Values estimated by a neural network for known or invented materials (not simulated directly)

When Ag₃PSe₄(010) in Pmn2₁ is calculated with ML-r2SCAN+rVV10, the surface energy γ is 0.3 J/m^2.

We ran ML-r2SCAN+rVV10 on V₂CrGe(100) in P4₂/mmc and found that its surface energy γ is 2.6 J/m^2.

We ran ML-r²SCAN on YFe₄Si(112̄3) in P6/mmm and found that its surface energy γ is 2.1 J/m^2.

We ran ML-r²SCAN on the (0001) surface of BaPdBi in P-6m2 and found that its surface energy γ is 0.7 J/m^2.

We ran ML-r2SCAN+rVV10 on the (11-20) surface of Hg4Po3S in P3121 and found that its surface energy γ is 0.3 J/m^2.

We ran ML-r²SCAN on the (111) surface of MgAgSb in P4/nmm and found that its surface energy γ is 0.4 J/m^2.

We ran ML-r²SCAN on the (010) surface of FeCoAl3 in Cmmm and found that its surface energy γ is 1.8 J/m^2.

When ZnAlPSe(112̄0) in R3m is calculated with ML-r²SCAN, the surface energy γ is 0.7 J/m^2.

We ran ML-r2SCAN+rVV10 on PbAu₂Po₂Se(001) in I4/mmm and found that its surface energy γ is 0.4 J/m^2.

We ran ML-r²SCAN on the (213) surface of Sr3Cu2O6 in I4/mmm and found that its surface energy γ is 1.0 J/m^2.

We ran ML-r²SCAN on Zn₂GeSiN₄(114) in P4̄m2 and found that its surface energy γ is 2.1 J/m^2.

We ran ML-r2SCAN+rVV10 on As₂S₃(100) in Pnma and found that its surface energy γ is 0.2 J/m^2.

We ran ML-r2SCAN+rVV10 on CaVPH₄O₄(001) in C2 and found that its surface energy γ is 0.3 J/m^2.

When LiTaGa₂(100) in P4/mmm is calculated with ML-GGA-PBEsol, the surface energy γ is 1.5 J/m^2.

We ran ML-r²SCAN on La₃NbCrSi₃(011) in Pmma and found that its surface energy γ is 1.2 J/m^2.

We ran ML-r²SCAN on RbCa₇ReSn₇O₂₅(111) in Pnna and found that its surface energy γ is 1.2 J/m^2.

We ran ML-r2SCAN+rVV10 on Lu₃Bi₆Pd₆SeS₄(0001) in P3̄m1 and found that its surface energy γ is 0.3 J/m^2.

We ran ML-r2SCAN+rVV10 on C₁₆H₁₄O₄(001) in P1̄ and found that its surface energy γ is 0.1 J/m^2.

When Na₆InPb₂(112̄0) in P3m1 is calculated with ML-r²SCAN, the surface energy γ is 0.3 J/m^2.

We ran ML-r2SCAN+rVV10 on Ni₉Ge₃Se₅S₁₀(001) in P2/c and found that its surface energy γ is 0.5 J/m^2.

We ran ML-r²SCAN on ScMo(111) in Fd3̄m and found that its surface energy γ is 1.5 J/m^2.

We ran ML-r²SCAN on ThAuAl₂(010) in Cmcm and found that its surface energy γ is 1.3 J/m^2.

When the (112) surface of Ca2La3Pd4 in I41/a is calculated with ML-r²SCAN, the surface energy γ is 0.8 J/m^2.

We ran ML-GGA-PBEsol on SrY₉Ga₂S₈(111) in P2/m and found that its surface energy γ is 0.7 J/m^2.

We ran ML-r²SCAN on MgCo₃N(111) in Pm3̄m and found that its surface energy γ is 2.0 J/m^2.

We ran ML-r²SCAN on Pd₂Rh₃Te(0001) in P3̄m1 and found that its surface energy γ is 0.8 J/m^2.

We ran ML-r²SCAN on CaLa₈Al₇O₂₄(201) in P1̄ and found that its surface energy γ is 1.4 J/m^2.

We ran ML-r²SCAN on La₂Ru₂Si₂B(001) in C2/m and found that its surface energy γ is 0.9 J/m^2.

We ran ML-r2SCAN+rVV10 on PdTeSe₄(101̄) in C2/m and found that its surface energy γ is 0.3 J/m^2.

We ran ML-r²SCAN on In₂TaAl(112̄) in Cm and found that its surface energy γ is 1.0 J/m^2.

When S₆Ho₅(100) in Immm is calculated with ML-r²SCAN, the surface energy γ is 0.7 J/m^2.

We ran ML-r²SCAN on the (011) surface of LaNiAs2 in P1 and found that its surface energy γ is 0.9 J/m^2.